Estimated by a model fitted to DFT

Within estimated r²SCAN+rVV10, a Sb(0001)/orthorhombic perovskite-type SrHfO3(001) stack (remark: this method failed a lab check: a work of adhesion's change between two substrates) is found to have a work of separation of 0.45 J/m². tetragonal SnO2(100) with a bcc V(100) overlayer was studied in estimated r²SCAN+rVV10 (remark: this method failed a lab check: work of separation), where its work of separation equals 4.7 J/m². Within estimated r²SCAN+rVV10, defect chalcopyrite ZnAl2Se4(001) with a rhombohedral LiPb(10-11) overlayer (remark: this method failed a lab check: work of separation) is found to have a work of separation of 1.32 J/m². a Co(0001)/anti-CdI2-type Nb2C(01−12) stack was studied in estimated r²SCAN+rVV10 (remark: this method has passed no lab check, and failed one on pairs that react), where its work of separation equals 3.6 J/m². Within estimated r²SCAN+rVV10, Fm-3m Co2MnAl(111) on P6/mmm HfB2(11-20) is found to have a work of separation of 4.7 J/m². Pm-3n Nb3Ge(110) on I4/mmm NbGa3(112) was studied in estimated r²SCAN+rVV10, where its work of separation equals 3.64 J/m². Within estimated r²SCAN+rVV10, orthorhombic LaRh(010) with a bcc W(100) overlayer is found to have a work of separation of 3.08 J/m². hexagonal MnTe(10-10) with a bcc Cr(100) overlayer was studied in estimated r²SCAN+rVV10 (remark: this method failed a lab check: work of separation), where its work of separation equals 1.44 J/m².